ML estimates (not simulated directly)

ML-r2SCAN+rVV10 with HSE06 band edges gives the trigonal Ag2BaS2 (0001)/rhombohedral Sr2NI (0001) heterojunction a barrier height for holes going from the film to the substrate of 0.76 eV.
ML-r2SCAN gives amorphous Co70Si16B14 (remark: a learned potential made the glass) a mass density of 7.75 g cm⁻³.
ML-r2SCAN+rVV10 gives amorphous SnO2–Ga2O3–WO3 (79.6 mol% SnO2, 10.5 mol% Ga2O3, 9.9 mol% WO3) (remark: a learned potential made the glass) a mass density of 6.42 g cm⁻³.
ML-r2SCAN+rVV10 predicts that double-layer CdI2O6 (remark: this method failed a lab check) has an ideal work of separation of 0.789 J m-2.